Estimated by a model fitted to DFT

* h-BN, substitutional C on the N site neighboring substitutional In on the B site (C_N–In_B): ML-predicted DFT-HSE06 E_bind (neutral defects, positive = bound) 0.56 eV
* m-HfO₂, Cu interstitial defect neighboring a Mn interstitial defect (Cuᵢ–Mnᵢ): ML-predicted DFT-HSE06 E_bind (neutral defects, positive = bound) 1.47 eV